# Output of a DFT surrogate

Task: estimate the ML-r2SCAN+rVV10 result for Li6HfAl2CoBiAs4 (P3).
Answer: estimated band gap 0.1 eV

Q: What does ML-r2SCAN+rVV10 give for cubic TaBi8Pt (Ia-3d, no. 230)?
A: The estimated band gap is 0.0 eV.

Task: estimate the ML-r2SCAN result for orthorhombic Tb3Au3B8 (Immm, no. 71) (remark: 4f levels left out).
Answer: estimated band gap 0.0 eV

Task: estimate the ML-r2SCAN result for tetragonal Au14ZnIn (P4/mmm, no. 123).
Answer: estimated band gap 0.0 eV